# Neural-network predictions for materials that may not exist (not first-principles results)

We ran ML-r2SCAN on Cs3(B12H12)Cl (R-3m) (at 300 K) and found that its phonon thermal conductivity of the isotopically pure crystal is 0.86 W/m-K.
We ran ML-HSE06 on SbAsPt2SeS (P213) and found that its predicted energy band gap is 0.63 eV.